Calculated results with some random noise added

4H-SiC [P63mc], F at an interstitial site paired with the C interstitial at nearest-neighbour distance | approximate HSE06 | fixed-charge binding energy for C_i(-1) + F_i(-1) → C_i–F_i(-2): 0.62 eV
wurtzite GaN, F_i-F_i pair | approximate HSE06 (remark: the host may rearrange around F_i–F_i(+1); F_i can rearrange into a lower defect) | complex binding energy with E_F at mid-gap: 0.81 eV
wurtzite AlN, Ge-on-Al substitution in the first coordination shell of one O atom in place of a host N atom | approximate HSE06 | binding energy for E_F pinned at the valence band's top: -0.61 eV
alpha-SnO [P4/nmm], Ga_Sn-Na_Sn complex | approximate HSE06 | binding energy of the neutral pair: 0.59 eV
quartz-type GeO2, Hf in place of one Ge atom paired with an O vacancy | approximate HSE06 | complex binding energy for total charge +2: 1.04 eV
cubic Sc2O3 [Ia-3], V_O defect immediately neighbouring a vacancy left by a missing O atom | approximate HSE06 | energy gain upon v_O(0) + v_O(0) → v_O–v_O(0): -0.22 eV
monoclinic HfO2 [P21/c], 1NN complex of one Ca atom in place of a host Hf atom with Si occupying one Hf site | approximate HSE06 (remark: the host may rearrange around Ca_Hf–Si_Hf(+1); a lower state of Ca_Hf–Si_Hf(+1) may be missing; the host may rearrange around Ca_Hf(0)) | Fermi-level-dependent binding energy at the host's own trapped hole's level: 1.35 eV
silicon, complex of N on the Si site and a Sn atom occupying a Si site | approximate HSE06 | reaction energy gain for N_Si(0) + Sn_Si(0) → N_Si–Sn_Si(0): 0.24 eV
β-Si3N4, C_N substitution next to C at a Si site | approximate HSE06 | energy lowering upon pairing, C_N(-1) + C_Si(0) → C_N–C_Si(-1): 1.07 eV
zircon-type ZrSiO4, F_O-F_O pair | approximate HSE06 (remark: F_O–F_O(0) has rearranged away from the named sites; the host may rearrange around F_O–F_O(0)) | binding energy (positive if they attract) (between neutral defects): 1.63 eV
SiGe, ordered as zinc blende (the real alloy is random), B_Si-Sn_Ge complex | approximate HSE06 (remark: B_Si–Sn_Ge(-1) can rearrange into a lower defect; B_Si(-1) can rearrange into a lower defect; Sn_Ge(0) can rearrange into a lower defect) | binding energy (Fermi level at mid-gap): 0.45 eV
alpha-Al2O3, F on the O site paired with Zr replacing an Al atom | approximate HSE06 | binding energy (positive if they attract) (between neutral defects): 2.23 eV
BN [F-43m], complex of a vacancy left by a missing B atom and Si occupying one B site at nearest-neighbour separation | approximate HSE06 | binding energy of the pair in charge state 0: 1.87 eV
2H-WSe2, substitutional N on the Se site next to substitutional Re on the W site | approximate HSE06 (remark: the donor level of Re_W is probably too deep) | neutral binding energy: 1.27 eV
bixbyite Y2O3, nearest-neighbour configuration of Zr at a site normally held by Y and the O monovacancy | approximate HSE06 | complex binding energy, Zr_Y(+1) + v_O(0) → Zr_Y–v_O(+1): 0.08 eV
zinc-blende InP [F-43m], C on P's site next to a vacancy of P | approximate HSE06 | stabilization energy of the pair in C_P(-1) + v_P(+3) → C_P–v_P(+2): 1.16 eV
hexagonal La2O3 [P-3m1], substitutional nitrogen on the oxygen sublattice beside germanium on the lanthanum site | approximate HSE06 | binding energy (positive if they attract) (between neutral defects): 2.68 eV
quartz (SiO2) [P3221], Ge on Si's site next to interstitial Cu | approximate HSE06 (remark: the host may rearrange around Ge_Si–Cu_i(-1); the host may rearrange around Cu_i(-1)) | binding energy for Ge_Si(0) + Cu_i(-1) → Ge_Si–Cu_i(-1): 1.82 eV
baddeleyite (ZrO2), substitutional Sc on the Zr site with F on the O sublattice as its nearest neighbour | approximate HSE06 | binding energy for E_F pinned at the conduction band's bottom: 0.19 eV
HfZrO4 [Pc], La on Hf's site next to Sr on Hf's site, an ordered alloy | approximate HSE06 | fixed-charge binding energy (q = 0): 0.06 eV
sinoite (Si2N2O), first-neighbour pair formed by the H interstitial and the P_Si substitutional defect | approximate HSE06 | binding energy with the Fermi level at mid-gap: 0.33 eV
wurtzite ZnO, complex of one H atom in an interstitial position and one Si atom in place of a host Zn atom at nearest-neighbour separation | approximate HSE06 | binding energy (positive if they attract) (Fermi level at mid-gap): -1.34 eV
CuAu-type InGaAs2, complex of Si replacing a Ga atom and a vacancy on the As site, an ordered alloy | approximate HSE06 | pair binding energy at total charge 0: 0.52 eV
rock-salt MgO, Al_Mg substitutional defect adjacent to the Na_Mg substitutional defect | approximate HSE06 | defect-pair binding energy for Al_Mg(+1) + Na_Mg(-1) → Al_Mg–Na_Mg(0): 0.51 eV